crystal; symmetry; system; functional; remark; result
RbZn4As2P; P4/mmm; -; ML-DFT (r2SCAN); -; r2SCAN high-frequency relative permittivity 10
GeSe2; Ibam; (101) surface; ML-DFT (r2SCAN); -; ionisation energy 6.0 eV
CaZnF4(001) on a tetragonal ZrO2(001) substrate; -; -; ML-r2SCAN+rVV10 with HSE06 band edges; -; valence-band edge of the film above that of the substrate -1.8 eV
Ti3Ge(101)/Sb2Te(0001) stack; -; -; ML-r2SCAN+rVV10; this method failed a lab check; ideal work of separation (W_sep) 2.2 J/m2